These calculated values have been blurred a little, so none is exact.

For the tantalum-hydrogen pair (Ta_Hf–H_i) in hafnium oxide (#29), approximate hybrid DFT (HSE06) gives the metastable (0/+) charge transition level below the CBM as about 3.2 eV.
The table lists the approximate DFT (r2SCAN) upper bound to the energy barrier for 2D migration in the (0 1 0) plane for silver diffusing interstitially in ordered ferroelectric Hf0.5Zr0.5O2 (#7, q=+2, unpaired electrons: 1) as about 1.6 eV.
The predicted solute energy difference (germanium interior minus silicon interior) for interstitial Li at the Ge/Si(111) interface (sheet concentration of 1.95×10¹⁴ atoms/cm²), using approximate DFT (r2SCAN), is 0.21 eV.
Here the barrier height for electrons going from GaSb to In0.6875Ga0.3125As0.5Sb0.5 for the junction between GaSb and In0.6875Ga0.3125As0.5Sb0.5 on a (001) In0.5Ga0.5Sb substrate (remark: a layer has next to no gap) is given by approximate HSE06 + SOC as about -0.1 eV.
Evaluating the migration barrier within the (0 0 1) plane for iron diffusing interstitially in gallium nitride (q=+1, unpaired electrons: 3) with approximate hybrid DFT (HSE06) gives 0.6 eV.
For PtZn on SiGe(001) (remark: this method failed its lab check), approximate r2SCAN with HSE06 band edges gives the p-type Schottky barrier height as about 0.13 eV.
The approximate PBE0 number for the (6-/4-) charge transition level above the VBM of the germanium-vacancy pair (Ge_Zr–V_Zr) in monoclinic zirconia (#14) (remark: Ge_Zr–v_Zr(-4) may not be converged; Ge_Zr–v_Zr(-6) may not be converged) is about 4.39 eV.
In this work, the segregation energy E_seg from the Si0.75Ge0.25 interior for As in place of Ge or Si at the interface of Si0.75Ge0.25 on Si(110) (0.6×10¹⁴ per cm²) (remark: the alloy is an ordered stand-in) at the approximate DFT (r2SCAN) level is 0.05 eV.
For the barrier height for holes going from AlAs0.5625Sb0.4375 to In0.0625Ga0.9375Sb of the junction between AlAs0.5625Sb0.4375 and In0.0625Ga0.9375Sb on a (001) InP0.9375Sb0.0625 substrate, approximate HSE06 + SOC yields about -1.0 eV.
